| Formula | Functional | Remark | Work of adhesion (Wad) [J m-2] |
|---|---|---|---|
| two-layer AgCN2H3 | ML-r2SCAN+rVV10 | this method failed a lab check | 0.357 |
| bilayer Pb5S2I6 | ML-r2SCAN+rVV10 | this method failed a lab check | 0.220 |
| two-layer Nb2PtS6 | ML-r2SCAN+rVV10 | this method failed a lab check | 0.352 |
| bilayer IrS2 | ML-r2SCAN+rVV10 | this method failed a lab check | 0.558 |
| bilayer Bi2TeSe2 | ML-r2SCAN+rVV10 | this method failed a lab check | 0.291 |
| bilayer V2GeTe4 | ML-r2SCAN+rVV10 | this method failed a lab check | 0.321 |
| two-layer CuCl | ML-r2SCAN+rVV10 | this method failed a lab check | 0.292 |
| two-layer Nb2Se3 | ML-r2SCAN+rVV10 | this method failed a lab check | 0.373 |
| two-layer As2TeO6 | ML-r2SCAN+rVV10 | this method failed a lab check | 0.422 |
| bilayer TaOBr2 | ML-r2SCAN+rVV10 | this method failed a lab check | 0.234 |
| bilayer NbBr2Hf3 | ML-r2SCAN+rVV10 | this method failed a lab check | 0.386 |
| two-layer NiP2Se7 | ML-r2SCAN+rVV10 | this method failed a lab check | 0.270 |
| bilayer CrSI | ML-r2SCAN+rVV10 | this method failed a lab check | 0.253 |
| two-layer SnSe | ML-r2SCAN+rVV10 | this method failed a lab check | 0.494 |
| two-layer VTe3 | ML-r2SCAN+rVV10 | this method failed a lab check | 0.378 |